These calculated values have been blurred a little, so none is exact

approximate HSE06 predicts that sodium at a strontium site next to substitutional sodium on the strontium sublattice in antiferrodistortive SrTiO3 (remark: sensitive to the host's soft mode; the perfect host can distort, which the reference lacks; the host may rearrange around Na_Sr–Na_Sr(0)) has a pair binding energy for a Fermi level at the host's own trapped hole's level of 0.63 eV. approximate HSE06 gives the first-neighbour pair formed by the Cl_C substitutional defect and one Si atom in place of a host C atom in 4H-SiC a defect-pair binding energy for Cl_C(-1) + Si_C(0) → Cl_C–Si_C(-1) of 0.18 eV.